Calculated results with some random noise added

compound; system; functional; neutral binding energy [eV]
polar orthorhombic HfO2; Si on the Hf site next to an O vacancy; approximate HSE06; 0.34